Output of a DFT surrogate for known or invented materials (not simulated directly):

Crystal & Space group & Method & Static k value \\
\hline
CuZrO3 & P21 & ML-r2SCANh & 17.3 \\